Wherever a method is named below, the value is a machine-learned estimate of what it would give, not a calculation or measurement. Some random noise has been added.

Property: binding energy (positive if they attract) (between neutral defects); system: the P<sub>Ge</sub>-B<sub>i</sub> associate in rutile GeO<sub>2</sub>; ML-estimated DFT-HSE06 value: 1.4 eV.
Within ML-estimated DFT-HSE06, the binding energy of the complex for neutral pair from neutral constituents (energy released on pairing) for F on O's site next to Si on Ge's site in alpha-quartz GeO2 (P3121) comes to about 0.6 eV.
Based on ML-estimated DFT-r2SCAN, the best-site segregation energy for a-Y0.6B0.4O1.5 on Si (100) with the Se_Si substitutional defect at the interface (remark: an idealized interface; a learned potential made the glass) is estimated at -1.2 eV.
When Os (0001) on VB (111) with boron at an areal density of 3.8 nm^-2 trapped beneath the film (remark: this method has passed no lab check, and failed one on pairs that react) is treated with ML-estimated r²SCAN+rVV10, the relaxed separation work (lower of the values for leaving the impurity on the film or on the substrate) is 5.3 J m-2.
Using ML-estimated DFT-HSE06, we find that the binding energy (positive if they attract) (between neutral defects) for the S_Si–Cr_i center in zinc blende Si0.5Ge0.5 (alloy in an ordered configuration) is about 0.74 eV.
